Approximate values from a learned model for materials that may not exist

formula	symmetry	case	method	remark	result
Mg4SnO5	I4, no. 79	-	ML-HSE06	-	estimated band gap Eg 2.52 eV
ErGa2	Pcca	-	ML-r2SCAN	-	shear modulus 59 GPa
monolayer MoSe2 on Tl(0001)	-	-	ML-r²SCAN+rVV10	-	ideal work of separation (unrelaxed) 0.48 J/m^2
film of V3Pd on zinc selenide (001)	-	-	ML-r²SCAN with HSE06 band edges	this method failed a lab check	ΦBn 1.30 eV
Fe2NiSn3	Cmmm, no. 65	-	ML-r2SCAN	-	E_f 0.03 eV atom⁻¹
Ag2Zn5Ga4	C2/m, no. 12	-	ML-r2SCAN	-	E_f 0.07 eV atom⁻¹
a-Ge0.4Al0.4As0.2	-	-	ML-r²SCAN+rVV10	a learned potential made the glass	Young modulus 81 GPa
Ba2CaIn2O6	I4/mmm	-	ML-HSE06	-	ε∞ 3.85
Pb2Ta2O7 (lead pyrotantalate)	C2, no. 5	-	ML-r2SCAN	-	effective mass of a hole (m*h) 1.42 m_e
Ni	Im-3m	dilute Ho solute	ML-r2SCAN	-	solution energy relative to the elemental solute 0.27 eV
Nb3SBr3Cl4	P3m1, no. 156	evaluated at temperature T = 300 K	ML-r²SCAN+rVV10	-	lattice thermal conductivity without isotope scattering 5.3 W m-1 K-1
bcc tantalum	-	dilute Rh dopant	ML-r2SCAN	-	solution energy relative to the elemental solute -1.49 eV